Calculated results with some random noise added

C_O with a neighbouring V_O with charge 0 in GeO2 (rutile, unpaired electrons: 2) was studied in approximate HSE06 (remark: In HSE06 the form with 0 unpaired electrons is 0.08 eV lower, and its own barrier is 2.84 eV), where its diffusion barrier (in all three dimensions) equals 2.98 eV.